Estimates from a network trained on simulations for materials that may not exist (not simulated directly):

With ML-r²SCAN, we obtain for CaRu$_{2}$Si$_{2}$ (calcium ruthenium silicide) (Fddd) a predicted energy gap of 0.0 eV.
Calculations on CsSc$_{3}$Ir$_{2}$Mg intermetallic (I4/mmm) with ML-r²SCAN yield a predicted energy gap of 0.0 eV.
With ML-r²SCAN, we obtain for Ba$_{2}$Sr$_{6}$Pt intermetallic (Fm$\bar{3}$m) a Drude plasma frequency of 2.0 eV.
Calculations on Ni7Ge (Fm-3m) with ML-GGA-PBEsol yield a bulk modulus B$_{0}$ of 224 GPa.